ML estimates for known or invented materials:

We ran ML-r2SCAN on Ca2La4Si12Ag3Ir3 in Amm2 and found that its Poisson ratio is 0.285.

We ran ML-r2SCAN on Ni6Nb3Zr4 in R-3m and found that its imaginary part of the interband dielectric function at 0.5 eV is 115.

When Au2AgK2 in Imm2 is calculated with ML-r²SCAN+rVV10, the plasmonic figure of merit −ε′/ε″ at 633 nm is 0.27.

We ran ML-r²SCAN+rVV10 on InCa2P2S7 in C2/m and found that its energy of the next conduction band above the lowest one is 0.30 eV.

When TlY3C in Pm-3m is calculated with ML-r2SCAN, the universal elastic anisotropy (AU) is 0.0186.

When Ba2EuCu3O6 in P4/mmm is calculated with ML-r2SCAN, the vl is 4.96 km s⁻¹.

When Sn2ZrSb in P4/mmm is calculated with ML-r2SCAN, the imaginary part of the interband dielectric function at 5 eV is 8.9.

When Zn5In in Cmcm is calculated with ML-r2SCAN, the imaginary part of the interband dielectric function at 1 eV is 58.

We ran ML-r2SCAN on LiKSe2O7 in P-1 and found that its non-SOC r2SCAN band gap is 4.17 eV.

When CeCs2PS3F2 in Pnma is calculated with ML-r²SCAN+rVV10, the ΔE to next VB (same spin) is 0.000 eV.

When Ru3La2Si5 in Ibam is calculated with ML-r2SCAN, the mean imaginary part of the interband dielectric function from 800 to 2500 nm is 28.9.

When Fe3Mg2P in R-3m is calculated with ML-r2SCAN, the plasma frequency along the direction where it is lowest is 2.05 eV.

We ran ML-r2SCAN on non-crystalline Si24Ti6Zr70 (remark: a learned potential made the glass) and found that its average bond distance is 3.090 Å.

When Zr2Ca6Ba3Sb4N2 in Ima2 is calculated with ML-r2SCAN, the atomisation energy per atom is 3.99 eV/atom.

We ran ML-r2SCAN on SnNi2La2Se3 in Cmmm and found that its imaginary part of the interband dielectric function at 1.25 eV is 11.5.

When Hf2Se9 in P-1 is calculated with ML-r²SCAN+rVV10, the Poisson ratio is 0.273.

We ran ML-r2SCAN on NbPd3B4 in Pm and found that its R at λ = 450 nm is 49.3 %.

When Al2Sc3 in R-3 is calculated with ML-r2SCAN, the imaginary part of the interband dielectric function at 3 eV is 10.3.

When a trigonal CaSb2O6 (11-20)/chalcopyrite-type CuPN2 (101) junction is calculated with ML-r²SCAN+rVV10 with HSE06 band edges, the band offset CBM(CaSb2O6) − CBM(CuPN2) is -0.83 eV.

We ran ML-r²SCAN+rVV10 on InSb3F18 in P-3 and found that its me* (∥ ab) is 0.82 m_0.

When a N atom occupying an O lattice site (N_O) in BO in F-43m is calculated with ML-HSE06 (remark: further charges may be stable), the Ec − ε(0/-1) is 4.30 eV.

We ran ML-HSE06 on NH4CsBeF4 in Pna21 and found that its optical birefringence is 0.005.

When In3Sc2HoSe6 in Pnnm is calculated with ML-r²SCAN+rVV10, the vibrational Helmholtz energy A_vib at 200 K is -14.9 meV atom⁻¹.

We ran ML-r2SCAN on TiVZn2Ir2Rh2 in Fm-3m and found that its imaginary part of the interband dielectric function at 1.25 eV is 32.6.

When Ti2Co2Ir2InAl in P-4m2 is calculated with ML-r2SCAN, the C66 is 55.6 GPa.

When Ga3Zn4MgLa2 in P-4m2 is calculated with ML-r2SCAN, the imaginary part of the interband dielectric function at 0.5 eV is 46.

When Hf2IrPt3 in R-3m is calculated with ML-r2SCAN, the resistivity–mean free path product (ρλ) is 14.5 ×10⁻¹⁶ Ω m².

When CoSr2TeO6 in P-1 is calculated with ML-r²SCAN+U shifted to the HSE06 gap, the V-number is 32.1.

We ran ML-r²SCAN+rVV10 on Y3Ac2Rb2Ge3Te13 in C2/c (at 300 K) and found that its percentage of κ_lat carried by phonon coherences is 27.7.

We ran ML-r2SCAN on Pt2CuIn3Ca14 in I4/m and found that its unscreened Drude plasma energy is 2.18 eV.

When NaSi4Bi3C2O17 in C2/m is calculated with ML-r²SCAN + spin-orbit coupling, the Eg (r2SCAN+SOC) is 3.48 eV.

When Sn2MgO5 in Cmcm is calculated with ML-r2SCAN, the estimated spin-orbit-corrected direct band-gap energy is 2.81 eV.